Machine-learning estimates, not calculations

The complex formed by tin on the silicon site and beryllium on the silicon site (Sn_{Si}–Be_{Si}) in 4H-silicon carbide (space group P63mc) was studied in ML-HSE (remark: shallow levels aren't counted), where its (2−/−) defect level below the bottom of the conduction band equals 1.95 eV.